A fitted model's guesses for materials that may not exist.

Within ML-r2SCAN+rVV10, P42/mbc PdSe(001) on Im-3m Na(100) (remark: this method failed a lab check) is found to have an interface separation energy of 1.77 J/m².

In15Sn8O28(AsO4) in P1 was studied in ML-r2SCANh, where its predicted bandgap energy equals 1.83 eV.

Within ML-r2SCAN+rVV10, single-layer bismuth oxybromide contacted by vanadium ditelluride is found to have an unrelaxed work of adhesion of 0.23 J/m².

a palladium (111)/trigonal boria-type boron oxide (01−11) stack was studied in ML-r2SCAN+rVV10 (remark: this method failed a lab check), where its work of interfacial separation per unit area equals 0.49 J/m².